Predictions of a model fitted to DFT for possibly hypothetical materials:

At the ML-r2SCAN level, a (10-13)-oriented B2Ce2Co5 surface in No. 194 shows a surface energy per unit area of 1.97 J m-2.